Learned estimates of DFT results for real and hypothetical materials (not simulated directly)

| compound | space group | functional | average interband contribution to Im(ε) in the 800–2500 nm range |
|---|---|---|---|
| BaLa5 | Cm | ML-r²SCAN | 53 |
| Eu₇Zn₁₄FeIr₇ | Cmcm, no. 63 | ML-r²SCAN | 42 |
| WAu₃Pd₂ | Cmmm, no. 65 | ML-r²SCAN | 46 |
| Sr2PdScO6 | P21/c | ML-r²SCAN | 2 |
| Eu₆Sn₃PAu₃ | Amm2, no. 38 | ML-r²SCAN+rVV10 | 23 |
| BaIrGe2 | Cmcm | ML-r²SCAN | 25 |
| La₂Rh₃SrSb₄ | P-4m2, no. 115 | ML-r²SCAN | 23 |
| Sr₂PdAg₄Ge₃ | P-4m2, no. 115 | ML-r²SCAN | 28 |
| Y₂Ho₆Be₂Cd₃Si₈ | P4/mbm, no. 127 | ML-r²SCAN | 23 |
| V6PtAl5 | Immm | ML-r²SCAN | 26 |
| Cu₃Mg | Cmmm, no. 65 | ML-r²SCAN | 15 |
| Y6RhTe2 | P-62m | ML-r²SCAN+rVV10 | 32 |
| Y₆Ru₅Ga | Immm, no. 71 | ML-r²SCAN | 43 |
| NdNiS₃ | Pnma, no. 62 | ML-r²SCAN+U | 11 |
| TiTa₃B₈ | P6/mmm, no. 191 | ML-r²SCAN | 37 |
| BaNi₂Zn₆Al₃ | P6/mmm, no. 191 | ML-r²SCAN | 31 |
| Ba₃PtAu₂ | Cmmm, no. 65 | ML-r²SCAN | 5 |
| AgPd₅S₈ | F-43m, no. 216 | ML-r²SCAN | 23 |
| Ca₂Th₄P₅ | I4/mmm, no. 139 | ML-r²SCAN | 14 |
| Ru₄Zn₁₃ | C2/m, no. 12 | ML-r²SCAN | 29 |
| Sr₃CaSc₂Au₃₀ | Pmmm, no. 47 | ML-r²SCAN | 34 |
| ScAu₈In | P4/m, no. 83 | ML-r²SCAN | 47 |
| Ca₈Nb₂V₂Sb₅Te₉ | P-6m2, no. 187 | ML-r²SCAN+rVV10 | 5 |
| Mn₂FeCo₂CuSb₆ | Cmm2, no. 35 | ML-r²SCAN | 32 |